Output of a DFT surrogate.

* calcium beryllium magnesium fluoride CaBeMgF6 [P-31c]: ML-r²SCAN+U shifted to the HSE06 gap refractive index at 589 nm (across c) 1.39
* Na3Bi(PO4)2 [P-3m1]: ML-r²SCAN shifted to the HSE06 gap refractive index at 589 nm (across c) 1.74
* NaBaTaO4 [I4mm]: ML-r²SCAN shifted to the HSE06 gap refractive index at 589 nm (across c) 1.97
* Ge2ON2 [P6_3/m]: ML-r²SCAN shifted to the HSE06 gap refractive index at 589 nm (across c) 1.88
* CdSr2(AsO4)2 [R-3m]: ML-r²SCAN shifted to the HSE06 gap refractive index at 589 nm (across c) 1.82
* bismuth magnesium tin oxide BiMg2SnO6 [R3]: ML-r²SCAN shifted to the HSE06 gap refractive index at 589 nm (across c) 2.44
* neptunium(IV) bromide (NpBr4) [I4_1/amd]: ML-r²SCAN+rVV10 shifted to the HSE06 gap refractive index at 589 nm (across c) 2.41
* Tl6TeO2 [P31m]: ML-r²SCAN+rVV10 shifted to the HSE06 gap refractive index at 589 nm (across c) 4.48